Estimates, from a fitted model

Columns: ML-estimated average atomic volume [Å^3]; ML-estimated formation enthalpy [eV/at.]; ML-estimated melting point [kelvins]
NdZrSb | 26.1 -0.98 2109
MnHOF | 10.21 -2.06 993
Cs$_3$Sb$_2$As$_2$Cl$_{15}$ | 31.5 -1.27 519
orthorhombic Rb$_2$CoCrF$_7$ (space group No. 74) | 14.98 -2.90 1206
FeRuF$_6$ | 12.78 -2.18 897
CaZnSiO$_4$ | 12.79 -2.95 1707
triclinic SnH$_6$C$_2$TeOF$_2$ (space group No. 2) | 13.08 -0.72 445
Mn6Te10SeO28 | 15.30 -1.41 1034
BaCH4O4P | 11.55 -1.67 839
Li$_3$WO$_2$F$_5$ | 11.22 -2.82 792
Cu$_3$Si$_2$Ge$_3$Sb$_6$ | 23.9 0.02 781
SrH$_2$CSO$_3$F | 12.04 -1.83 720
Ba$_5$Y$_8$Zn$_4$O$_{21}$ | 14.22 -3.26 2019
Sc$_9$Sn$_{15}$Te$_{20}$ | 29.1 -0.77 1189
AlSBr | 26.6 -1.39 849
Sm$_2$FeGe$_2$ | 21.1 -0.74 1574
K$_2$NaGa$_{0.95}$Cr$_{0.05}$F$_6$ | 14.06 -3.09 1217
PtGeS3 (space group C2/m) | 20.8 -0.47 1139
Na$_2$TiGe$_4$H$_4$O$_{13}$ | 11.93 -1.89 930
NaZn(SO4)F | 11.69 -2.04 1010
Ga2.7Cr0.3Sn2S2 | 22.6 -0.47 870
CsSmSe2 | 33.3 -1.99 1696
CdIn$_8$O$_{13}$ | 13.03 -1.85 1937
Sr$_{0.05}$Ba$_{1.95}$Y$_2$Co$_4$O$_{11.08}$ | 11.91 -2.36 1662